Machine-learning estimates for materials that may not exist:

With ML-r2SCAN+rVV10, we obtain for C10H11CaNbO8 [I-42m, tetragonal] an effective mass of a hole (m*h) of 6 m0. With ML-DFT (r2SCAN), we obtain for TiSn7S16 [Immm] an effective mass of a hole (m*h) of 0.9 m0.